Mg₅NiAu₄(100) (space group P4/mmm, #123) was studied in ML-RPBE, where its adsorption energy of N by RPBE equals 0.28 eV.
Within ML-RPBE, ScInN(001) (space group P4/nmm, #129) is found to have an adsorption energy of H by RPBE of 0.15 eV.